AgGaIn4S8 [F-43m]; ML-DFT-r2SCAN; m_h*: 1.48 m_e
GeHf2O6 [C2/c], H interstitial (H_i); an ML model of the study of a defect (r2SCAN, against HSE06's band edges) (remark: further charges may be stable); energy of formation of the defect with the Fermi energy at the gap centre, in the growth limit that favours it: 0.72 eV